| compound | functional | remark | Φ<sub>m</sub>,eff [eV] |
|---|---|---|---|
| Tl<sub>3</sub>Ni in contact with a-Al<sub>2</sub>O<sub>3</sub> | ML-r²SCAN | a learned potential made the glass; this method failed a lab check | 3.8 |
| crystalline Nb<sub>3</sub>TiC<sub>4</sub> in contact with a-SiO<sub>2</sub> | ML-r²SCAN | a learned potential made the glass; this method failed a lab check | 4.1 |